These calculated values have been blurred a little, so none is exact

{"formula": "monoclinic HfO2", "sg": "P21/c", "case": "N on O's site next to Y on Hf's site", "xc": "approximate hybrid DFT (HSE06)", "remark": "the host may rearrange around N_O–Y_Hf(+5); N_O–Y_Hf(+5) may not be converged; N_O(+5) may not be converged", "binding energy (positive if they attract) (N_O(+5) + Y_Hf(0) → N_O–Y_Hf(+5)) [eV]": 1.87}
{"formula": "alpha-alumina", "sg": "R-3c", "case": "Ga_Al–La_Al", "xc": "approximate hybrid DFT (HSE06)", "binding energy (positive if they attract) (Ga_Al(0) + La_Al(+2) → Ga_Al–La_Al(+2)) [eV]": -0.44}